# Machine-learning estimates for real and hypothetical materials (not calculations)

Calculations on monoclinic ordered Al₀.₅Ga₁.₅Ge₂Te (Cm) with ML-hybrid DFT (HSE06) yield an estimated band gap of 0.9 eV. With ML-r2SCAN and r2SCAN+rVV10, we obtain for rhombohedral Ba₄N₂HI (R3̄m) an electronic permittivity of 5.7. Calculations on Nb3Ga on AlGaAs2(001) with ML-r2SCAN with HSE06 band edges (remark: this method failed a lab check) yield an electron barrier of 0.8 eV. With ML-DFT (r2SCAN), we obtain for monoclinic indium tungsten oxide (In₄WO₅) (P2₁) a phonon-limited resistivity at 300 K of 55 μΩ cm. With an ML model of a dielectric-dependent hybrid with spin–orbit coupling, we obtain for Ca0.5Pb0.5SnO3/SrSnO3 on SrTiO3(001) (remark: this method failed a lab check) an electron barrier from the first layer into the second of -0.4 eV. Calculations on a (0001) slab of rhombohedral scandium fluoride (ScF) (R3̄m) with ML-r2SCAN+D4 yield a work function of 3.9 eV. With ML-r2SCAN with HSE06's shift, we obtain for amorphous Si25P21Se54 (remark: a learned potential made the glass; this method failed a lab check) an estimated Tauc gap of 2.2 eV. Calculations on a film of Ni(001) on Ca-terminated orthorhombic perovskite-type CaZrO₃(010) with ML-r2SCAN+rVV10 with HSE06 band edges yield an electron barrier of 2.1 eV. Calculations on amorphous Si39Ge7Se37K17 with ML-r2SCAN+rVV10 (remark: a learned potential made the glass) yield a Young's modulus of 30 GPa. With ML-DFT (r2SCAN), we obtain for YGa₆ on top of In₂AsP(001) an interface energy of -0.1 J/m². Calculations on Ni(001) on Hf-ended HfB2(0001) (aluminium diboride structure) with ML-r2SCAN+rVV10 (remark: this method failed a lab check) yield a work of separation of 5.5 J/m². With ML-DFT (r2SCAN), we obtain for a (011) slab of orthorhombic intermetallic Ba₃Sr₃Pt (Pnma) a work function of 2.4 eV. Calculations on the germanium–platinum anti-site defect pair in orthorhombic zinc platinum germanide (Zn₂Pt₃Ge₅) (Ibam) (charge: 0) with ML-DFT (r2SCAN) yield an energy to exchange two nearby atoms of 1.3 eV. Calculations on the (211) surface of Ta4CoSi (P4/mbm) with ML-DFT (r2SCAN) yield an adsorption energy of H by r2SCAN of -1.2 eV. Calculations on triclinic Tl₂IrIO₇ (P1̄) (at 300 K) with ML-DFT (r2SCAN) yield an isotopically pure lattice thermal conductivity of 0.9 W/(m K). Calculations on rhombohedral intermetallic Ta₃Ti₂Al₂Fe₂ (R3̄m) with ML-DFT (r2SCAN) yield an estimated band gap of 0.0 eV. Calculations on amorphous Zr–Y–Ta–O (16.2 at.% Zr, 9.8 at.% Y, 7.7 at.% Ta and 66.3 at.% O) with ML-r2SCAN+rVV10 (remark: a learned potential made the glass) yield a density of 6.2 g/cm³. With ML-DFT (r2SCAN), we obtain for rhombohedral MnGe₂Se₄ (R3̄m) a shear modulus of 16 GPa. Calculations on monoclinic Ra₁₄CaSe₇O₃₇ (P2₁) with ML-DFT (r2SCAN) yield a static permittivity of 15. Calculations on the In₀.₁₈₇₅Al₀.₈₁₂₅N/Al₀.₃₇₅Ga₀.₆₂₅N heterojunction on AlN(0001) with ML-HSE06 with spin–orbit coupling (remark: this method failed a lab check) yield a hole barrier from the first layer into the second of 0.0 eV. With ML-DFT (r2SCAN), we obtain for Be2Si2C3 (P42/nmc) an electronic permittivity by r2SCAN of 7.2. Calculations on tetragonal intermetallic CoIr₄CuGa₂ (P4/mmm) with ML-DFT (r2SCAN) yield an estimated band gap of 0.0 eV. Calculations on Nb₃Au₂ on top of SiGe(110) with ML-DFT (r2SCAN) yield an interface energy of 0.5 J/m². Calculations on trigonal NaTi₆ZnS₃N₄F₂₃ (P3̄) with ML-r2SCANh yield a static permittivity of 7.